Surrogate-model predictions

Formula, Symmetry, Case, Functional, Long-range migration barrier [eV]
ZrO2, P21/c, "mobile interstitial Sc, q = +3, monoclinic", surrogate HSE06, 2.21